Learned estimates of DFT results for possibly hypothetical materials

We ran ML-r2SCAN on a neutral O vacancy in NdFeO3 in P312 (O-rich) and found that its defect formation enthalpy ΔH_f is 4.51 eV. When the NbNi3/AlGaAs2 (001) interface is calculated with ML-r2SCAN with HSE06 band edges (remark: this method failed a lab check), the n-type Schottky barrier height is 0.95 eV. When amorphous Si64Sb7Se13Te16 is calculated with ML-r2SCAN+rVV10 (remark: a learned potential made the glass), the mass density ρ_m is 3.69 g cm⁻³. When Sn5Ti2Ta2Hf6C5 in P3m1, No. 156 is calculated with ML-r2SCAN, the rigidity modulus is 93 GPa. When a neutral vacant sulfur site (VS) in BiY3S6 in Ia-3, No. 206 (S-rich growth conditions) is calculated with ML-r2SCAN+rVV10, the defect formation enthalpy ΔH_f is 3.16 eV. We ran ML-r2SCAN+U and HSE06 on FeCoSeO4 in Imma, No. 74 and found that its high-frequency dielectric constant is 4.64. When the BaO homobilayer is calculated with ML-r2SCAN+rVV10 (remark: this method failed a lab check), the work of adhesion (W_ad) is 0.392 J/m^2. When Sn solute in Rh at 900 K is calculated with ML-r2SCAN, the free energy of grain boundary segregation is -0.52 eV. We ran ML-HSE06 + SOC on the InGaAs (In content 43.75%)/AlAsSb (Sb content 43.75%) heterojunction, strained to AlAs0.25Sb0.75 (001) (remark: this method failed a lab check) and found that its conduction-band edge of AlAs0.5625Sb0.4375 above that of In0.4375Ga0.5625As is 0.90 eV. We ran ML-r2SCAN on Fe as a dilute alloying solute in fcc Ag and found that its heat of solution ΔH_sol from the pure element is 1.23 eV. When the Mg (0001)–corundum-structured Al2O3 (11−20) interface is calculated with ML-r2SCAN+rVV10 (remark: this method failed a lab check), the separation work is 1.03 J/m^2. We ran an ML model of a dielectric-dependent hybrid + SOC on the Ba0.5Pb0.5TiO3/La0.5Bi0.5AlO3 heterojunction, strained to SrTiO3 (001) (remark: this method failed a lab check) and found that its valence-band edge of Ba0.5Pb0.5TiO3 above that of La0.5Bi0.5AlO3 is 0.83 eV.